Values estimated by a neural network for materials that may not exist

Formula	Functional	Remark	Barrier height Φ_Bn [eV]
film of cubic Yb(110) on cubic Mg3NF3(100)	ML-r2SCAN+rVV10 with HSE06 band edges	this method failed a lab check	1.46
film of cubic Co2MnSi(111) on Nowotny–Juza LiZnN(100)	ML-r2SCAN+rVV10 with HSE06 band edges	this method failed a lab check	0.59
film of cubic TiN(100) on tetragonal BaS3(100)	ML-r2SCAN+rVV10 with HSE06 band edges	this method failed a lab check	0.54
film of rhombohedral MoB2(10-14) on cubic CaF2(111)	ML-r2SCAN+rVV10 with HSE06 band edges	this method failed a lab check	3.52
film of cubic VN(100) on orthorhombic SrSnO3(010)	ML-r2SCAN+rVV10 with HSE06 band edges	this method failed a lab check	0.03
film of cubic SrMg(110) on trigonal MgO2H2(0001)	ML-r2SCAN+rVV10 with HSE06 band edges	this method failed a lab check	1.32
film of cubic RuAl(110) on cubic KZnF3(110)	ML-r2SCAN+rVV10 with HSE06 band edges	this method failed a lab check	2.14
film of inverse perovskite Ti3InN(100) on cubic ZnS(110)	ML-r2SCAN+rVV10 with HSE06 band edges	this method failed a lab check	1.08
C2/c Cu6Sn5(001) on Pnma Ca2Si(001)	ML-r2SCAN+rVV10 with HSE06 band edges	this method failed a lab check	0.54
film of cubic LaSb(100) on zircon-type ZrSiO4(100)	ML-r2SCAN+rVV10 with HSE06 band edges	this method failed a lab check	1.56
Pnma PtSi(101) on F-43m CuBr(110)	ML-r2SCAN+rVV10 with HSE06 band edges	this method failed a lab check	1.37
film of tetragonal W2B(001) on monoclinic BiVO4(11-1)	ML-r2SCAN+rVV10 with HSE06 band edges	this method failed a lab check	0.37
P4/mmm BaNb4O6(001) on P63mc CdS(10-10)	ML-r2SCAN+rVV10 with HSE06 band edges	this method failed a lab check	-0.01
film of monoclinic Cu6Sn5(100) on triclinic CaGe2O5(010)	ML-r2SCAN+rVV10 with HSE06 band edges	this method failed a lab check	0.71
film of tetragonal Mo5Ge3(110) on orthorhombic Ag3PS4(010)	ML-r2SCAN+rVV10 with HSE06 band edges	this method failed a lab check	1.24
film of CaF2-type NiSi2(111) on rhombohedral MoS2(0001), fit 2	ML-r2SCAN+rVV10 with HSE06 band edges	this method failed a lab check	0.46
film of B2 HoHg(110) on orthorhombic BiVO4(010)	ML-r2SCAN+rVV10 with HSE06 band edges	this method failed a lab check; 4f levels left out	0.31
film of α-W(110) on rhombohedral NaScO2(10-14)	ML-r2SCAN+rVV10 with HSE06 band edges	this method failed a lab check	1.91
film of cubic LaZn(110) on tetragonal Ca4As2O(001)	ML-r2SCAN+rVV10 with HSE06 band edges	this method failed a lab check	0.26
film of ε-Cu15Si4(110) on orthorhombic perovskite NaMgF3(101)	ML-r2SCAN+rVV10 with HSE06 band edges	this method failed a lab check	3.42
film of cubic ScPd3(110) on orthorhombic Sr2Nb2O7(010)	ML-r2SCAN+rVV10 with HSE06 band edges	this method failed a lab check	-0.02
film of orthorhombic CrB(010) on cubic BaSnO3(100)	ML-r2SCAN+rVV10 with HSE06 band edges	this method failed a lab check	-0.45
P63mc Ru7B3(0001) on C2/c LaNbO4(110), fit 3	ML-r2SCAN+rVV10 with HSE06 band edges	this method failed a lab check	1.98
film of monoclinic MoO2(010) on rhombohedral GeSb2Te4(0001)	ML-r2SCAN+rVV10 with HSE06 band edges	this method failed a lab check	0.50